bilayer MgIn2Se4
functional: ML-r2SCAN+rVV10
remark: this method failed a lab check
separation work: 0.26 J/m2

stack of two CrSiTe₃ monolayers
functional: ML-r2SCAN+rVV10
remark: this method failed a lab check
separation work: 0.27 J/m2

stack of two CaHCl monolayers
functional: ML-r2SCAN+rVV10
remark: this method failed a lab check
separation work: 0.36 J/m2

bilayer CuC3NH4I
functional: ML-r2SCAN+rVV10
remark: this method failed a lab check
separation work: 0.22 J/m2

stack of two VBr₂ monolayers
functional: ML-r2SCAN+rVV10
remark: this method failed a lab check
separation work: 0.21 J/m2

stack of two Ta₃IrSe₈ monolayers
functional: ML-r2SCAN+rVV10
remark: this method failed a lab check
separation work: 0.34 J/m2

stack of two CrSCl monolayers
functional: ML-r2SCAN+rVV10
remark: this method failed a lab check
separation work: 0.24 J/m2

stack of two Al₂S₃ monolayers
functional: ML-r2SCAN+rVV10
remark: this method failed a lab check
separation work: 0.32 J/m2

stack of two BiSiTe₃ monolayers
functional: ML-r2SCAN+rVV10
remark: this method failed a lab check
separation work: 0.27 J/m2

stack of two PdTeSe monolayers
functional: ML-r2SCAN+rVV10
remark: this method failed a lab check
separation work: 0.60 J/m2

stack of two RhBr₃ monolayers
functional: ML-r2SCAN+rVV10
remark: this method failed a lab check
separation work: 0.23 J/m2

stack of two VTe₄I monolayers
functional: ML-r2SCAN+rVV10
remark: this method failed a lab check
separation work: 0.29 J/m2

bilayer TaSe
functional: ML-r2SCAN+rVV10
remark: this method failed a lab check
separation work: 0.50 J/m2

stack of two NaReO₂F₄ monolayers
functional: ML-r2SCAN+rVV10
remark: this method failed a lab check
separation work: 0.30 J/m2

stack of two NbFeS₃ monolayers
functional: ML-r2SCAN+rVV10
remark: this method failed a lab check
separation work: 0.33 J/m2

stack of two Mg₂Al₂Se₅ monolayers
functional: ML-r2SCAN+rVV10
remark: this method failed a lab check
separation work: 0.24 J/m2